Estimates for ideal, clean interfaces

| Formula | Method | Work of separation [J/m²] |
|---|---|---|
| Hf$_{3}$AlN(001) (Cmcm)/Sn(100) (I4$_{1}$/amd) junction | surrogate r2SCAN+rVV10 | 2.47 |
| Ru$_{7}$B$_{3}$(11-20) (P6$_{3}$mc)/YbIn(111) (Pm-3m) junction | surrogate r2SCAN+rVV10 | 3.3 |